All values below are estimates from a machine-learned model of what the named method would give, not calculations or measurements. Some random noise has been added.

According to ML-predicted HSE06 hybrid DFT, the sequential binding energy (energy with which the preformed neutral cluster holds one further neutral interstitial) for a monovacancy with three P substituted in its first shell in diamond cubic Si with a single H interstitial attached equals about 3.0 eV.
The value we adopt for the ML-predicted r2SCAN meta-GGA impurity-modified work of separation of the Co(0001)/La2SiO5(100) stack with 6.7e14 F atoms per square centimetre between the layers (remark: not checked against measurements) is 0.70 J/m^2.
In the case of TaPd3 on Ge(100) with the Ni_i defect at the interface (remark: an idealized interface), the segregation energy (negative when the best interface site is more stable than a site inside the semiconductor) from ML-predicted r2SCAN meta-GGA is -1.2 eV.
As for a Zr–C defect pair (Zr(i)–C(O)) in wurtzite zinc oxide, the binding energy (positive if they attract) (between neutral defects) with ML-predicted HSE06 hybrid DFT comes out at about 3.82 eV.
In the case of one Ti atom in an interstitial position held at the vacancy-centred Te4V cluster in silicon, the trapping energy (energy released when the neutral cluster binds one more neutral interstitial) from ML-predicted HSE06 hybrid DFT is 0.0 eV.
[ML-predicted r2SCAN meta-GGA] The bulk-to-interface transfer energy (dopant energy at the best interface site minus that in the semiconductor) for a substitutional B atom in the interfacial region of Zr5Te4/Si(110) (remark: an idealized interface) is about -1.29 eV.
Property: segregation energy per atom (most stable interface position minus a position inside the semiconductor); system: an interface between ScGe (CrB type) and Ge(111) containing Se on the Ge sublattice (remark: an idealized interface); ML-predicted r2SCAN meta-GGA value: about -2.66 eV.
Here the E_bind (isolated defects minus complex) for neutral defects for Niᵢ–Cu_W in 2H-tungsten diselenide (No. 194) is given by ML-predicted HSE06 hybrid DFT as 1.7 eV.
Within the ML-predicted r2SCAN meta-GGA approximation, the relaxed separation work (lower of the values for leaving the impurity on the film or on the substrate) for the TiN(001)/ε-TaN-type TaN(10-11) junction incorporating S at a dose of 6.0e14 cm^-2 (remark: not checked against measurements) takes the value 0.5 J/m^2.
